Estimates for ideal, clean interfaces

{"compound": "Zr(0001) on TaN(10−11) (ε-TaN structure)", "method": "ML-r2SCAN+rVV10", "remark": "this method has passed no lab check, and failed one on pairs that react", "work of separation [J/m²]": 4.38}
{"compound": "hexagonal MoN(10-10)/tetragonal Zr₃Te(100) interface", "method": "ML-r2SCAN+rVV10", "work of separation [J/m²]": 3.15}
{"compound": "Pmmn Cu3Al(001) on P42/mnm MoO2(100)", "method": "ML-r2SCAN+rVV10", "work of separation [J/m²]": 1.39}
{"compound": "rhombohedral PdCoO₂(01-12)/cubic ErMg(110) interface", "method": "ML-r2SCAN+rVV10", "work of separation [J/m²]": 3.92}
{"compound": "I41/amd MoB(001) on Fm-3m Pd(100)", "method": "ML-r2SCAN+rVV10", "work of separation [J/m²]": 4.28}
{"compound": "orthorhombic Ag₂BaSnSe₄(001)/tetragonal ZnF₂(110) interface", "method": "ML-r2SCAN+rVV10", "work of separation [J/m²]": 0.37}
{"compound": "cubic Pb(100)/cubic YNi₂(100) interface", "method": "ML-r2SCAN+rVV10", "work of separation [J/m²]": 2.17}
{"compound": "orthorhombic Ir₂Si(001)/hexagonal MoN(10-11) interface", "method": "ML-r2SCAN+rVV10", "work of separation [J/m²]": 3.42}